ML-r2SCAN+U predicts that Ni2SnO4 [Pnma] has a valence-band hole effective mass of 4.0 mₑ.

ML-r2SCAN predicts that Ba4SrF10 [I4/m] has a valence-band hole effective mass of 7.2 mₑ.

ML-r2SCAN+U gives LaSm3Fe4O12 [Pm] a valence-band hole effective mass of 1.89 mₑ.

ML-r2SCAN predicts that Pr3Nb11Tl2S27O8 [P-1] has a valence-band hole effective mass of 3.5 mₑ.

ML-r2SCAN gives Sr2La4SiPt2O12 [P63mc] a valence-band hole effective mass of 5.5 mₑ.

ML-r2SCAN gives lithium magnesium phosphate (LiMgPO4) [Fdd2] a valence-band hole effective mass of 8.0 mₑ.

ML-r2SCAN predicts that Ca9MgSiB6O21 [P-1] has a valence-band hole effective mass of 7.9 mₑ.

ML-r2SCAN predicts that Rb2Zn3Se4 [Ibam] has a valence-band hole effective mass of 1.23 mₑ.